Output of a DFT surrogate for possibly hypothetical materials (not first-principles results)

When titanium aluminum zinc oxide glass (Ti$_{0.35}$Al$_{0.34}$Zn$_{0.31}$O$_{1.52}$) is calculated with ML-r2SCAN with HSE06's shift (remark: a learned potential made the glass; this method failed a lab check), the estimated Tauc-plot optical bandgap is 4.29 eV.
When silicon tantalum tungsten titanium oxide glass (Si$_{0.33}$Ta$_{0.26}$W$_{0.22}$Ti$_{0.19}$O$_{2.35}$) is calculated with ML-r2SCAN with HSE06's shift (remark: a learned potential made the glass; this method failed a lab check), the estimated Tauc-plot optical bandgap is 4.32 eV.
When amorphous B56Si44 oxynitride with 72% N is calculated with ML-r2SCAN with HSE06's shift (remark: a learned potential made the glass; this method failed a lab check), the estimated Tauc-plot optical bandgap is 4.46 eV.
When amorphous Hf73Mo15Si12 oxide is calculated with ML-r2SCAN with HSE06's shift (remark: a learned potential made the glass; this method failed a lab check), the estimated Tauc-plot optical bandgap is 4.05 eV.